Machine-learned estimates follow: all values approximate what the named method would give, and none is a calculation or measurement. Some random noise has been added.

Checked the ML-r²SCAN relaxed interfacial work of separation for the gold(001)/Si-ended FeSi-structured cobalt monosilicide (111) stack with a sheet density of 3.0e14 sulfur atoms per cm² between the layers (remark: not checked against measurements) and got 1.3 J m-2.
According to ML-r2SCAN+rVV10, the work of separation (relaxed, with the impurity staying on whichever surface gives the lower energy) for platinum(001) in contact with paratellurite-structured tellurium dioxide (101) across an interface containing fluorine at 4.6 atoms per nm² (remark: this method failed a lab check: a work of adhesion's change between two substrates) equals 0.8 J m-2.
With ML-r2SCAN+rVV10, the work of adhesion (energy per area to part the interface into relaxed surfaces, leaving the impurity where the energy is lower) for the indium(101)-on-aluminium diboride-structured scandium diboride (10-11) interface carrying carbon at a dose of 7.2e14 cm^-2 (remark: this method has passed no lab check, and failed one on pairs that react) is about 1.2 J m-2.
Evaluating the interfacial work of separation (both surfaces relaxed, impurity retained by the one that binds it more strongly) for the nickel(111)/Ti-ended 312 MAX-structured titanium aluminum carbide 312 (0001) interface after the addition of 10.8 atoms of phosphorus per square nanometre (remark: not checked against measurements) with ML-r²SCAN gives 4.5 J m-2.
In the ML-r²SCAN description of the interface between indium(101) and TiSi-ended Mn5Si3-structured pentatitanium trisilicide (10-11) containing fluorine at a dose of 1.1e15 cm^-2 (remark: not checked against measurements), the work of separation (relaxed separated slabs minus the joined interface, per unit area, with the impurity on its preferred side) is 0.00 J m-2.
Our ML-r2SCAN+rVV10 estimate of the work of separation (relaxed, with the impurity staying on whichever surface gives the lower energy) for hafnium oxide (101) (tetragonal zirconia type) coated with iridium(111), with an amount of nitrogen equivalent to 0.43 ML at the boundary (remark: this method failed a lab check: a work of adhesion's change between two substrates) is 1.1 J m-2.
[ML-r²SCAN] The relaxed work of separation (cost per unit area of detaching the film, with the impurity on the more favourable face) for aluminum(111)/rutile-structured tin dioxide (110) with 11.6 atoms/nm² of nitrogen between film and substrate (remark: not checked against measurements) is 2.3 J m-2.
We consider the interface between rhenium(0001) and tugarinovite-structured molybdenum dioxide (010) containing 1/4 ML of hydrogen (remark: this method has passed no lab check, and failed one on pairs that react), for which the ML-r2SCAN+rVV10 film-substrate work of separation (including relaxation, with the impurity remaining on the surface where it is more stable) is 2.02 J m-2.
[ML-r2SCAN+rVV10] The relaxed separation energy per unit area for potassium(110) bonded to Co2Si-structured dinickel silicide (100) with 3.1e14 atoms/cm² of fluorine in between (remark: this method has passed no lab check, and failed one on pairs that react) is 1.5 J m-2.
Property: work of separation after relaxation; system: antimony(0001) deposited over 6.7e14 atoms/cm² of hydrogen on A-type sesquioxide-structured lanthanum oxide (0001) (remark: this method failed a lab check: a work of adhesion's change between two substrates); ML-r2SCAN+rVV10 value: about 0.3 J m-2.
In the ML-r2SCAN+rVV10 description of an overlayer of platinum(111) on pseudobrookite-structured tantalum(V) nitride (110) with a sheet density of 1.2e15 boron atoms per cm² at the buried interface (remark: this method failed its lab check), the interfacial work of separation (both surfaces relaxed, impurity retained by the one that binds it more strongly) is about 2.42 J m-2.
The ML-r²SCAN prediction for the relaxed work of separation (cost per unit area of detaching the film, with the impurity on the more favourable face) of platinum(111) on zirconia(210) (polar orthorhombic hafnia type) with a sheet density of 1.7e14 carbon atoms per cm² between them (remark: not checked against measurements) is 0.9 J m-2.
As for rhodium(111)/orthorhombic perovskite-structured strontium hafnate (001) with 9.6e14 atoms/cm² of nitrogen between film and substrate (remark: this method failed a lab check: a work of adhesion's change between two substrates), the relaxed work of separation (impurity left on the energetically preferred surface) with ML-r2SCAN+rVV10 comes out at 0.71 J m-2.
At the ML-r2SCAN+rVV10 level, the relaxed work of separation (cost per unit area of detaching the film, with the impurity on the more favourable face) for nickel(001) in contact with TiO2-ended cubic perovskite-structured strontium titanate (001) across an interface containing manganese impurities at 1.1e15 cm⁻² (remark: this method failed a lab check: a work of adhesion's change between two substrates) is 2.88 J m-2.
Result for tungsten(110) bonded to orthorhombic perovskite-structured calcium zirconate (001) with 7.6e14 atoms/cm² of sulfur in between (remark: not checked against measurements), ML-r²SCAN level, relaxed work of separation (impurity left on the energetically preferred surface): 0.14 J m-2.
If ML-r2SCAN+rVV10 is used for the potassium(110)/tantalum nitride (110) (rock salt type) boundary decorated with 6.5e14 aluminum atoms per square centimetre (remark: this method has passed no lab check, and failed one on pairs that react), the resulting relaxed work of separation (cost per unit area of detaching the film, with the impurity on the more favourable face) is 1.6 J m-2.
